Estimates, from a fitted model

For each compound: ML-estimated enthalpy of formation from the elements [eV per atom]; ML-estimated Debye temperature [K]; ML-estimated mean atomic volume [Å^3]
SrYO(PO4) -3.46 480 13.13
Cs3Ho2Cl9 -2.58 170 32.1
Pnma NiH2 0.01 580 5.90
K3Br3O2F14 -1.47 200 16.16
Sc4Sb3 -1.05 290 23.2
Hf0.95Ti0.05Pd -0.68 220 18.06
Cs2HfBr6 -1.98 120 35.5
Sr3N2 -0.70 290 22.8
Mn2SiO4F2 -2.66 500 10.95
CdPd3Se7 -0.33 200 21.8
LiGaF4 -3.07 450 10.82
Li3Rh2Br3O12 -0.78 300 13.40
P2_1/m NdGd3S6 -2.35 280 23.1
I4_1/amd Mn2.6Zn0.4O4 -2.02 500 10.83
LiZn7 -0.14 360 15.02
Nb3Fe7 -0.12 450 13.07